Machine-learning estimates, not calculations

α-Al2O3 [R-3c], Ge on the Al sublattice and Cu at an interstitial site side by side | ML-predicted HSE06 | reaction energy gain for Ge_Al(-1) + Cu_i(-1) → Ge_Al–Cu_i(-2) 1.55 eV
monoclinic ZrO2 [P21/c], complex of carbon replacing an oxygen atom and indium replacing a zirconium atom | ML-HSE06 (remark: shallow levels aren't counted) | +2/+1 ionization level above the VBM 3.18 eV
wurtzite GaN [P63mc], one Y atom in place of a host Ga atom adjacent to one P atom in place of a host N atom | estimated HSE06 | association energy for P_N(+1) + Y_Ga(0) + 4 h⁺ → P_N–Y_Ga(+5) 0.24 eV
β-Ga2O3, vacancy of O next to interstitial Cu | surrogate HSE06 | neutral-state association energy 0.96 eV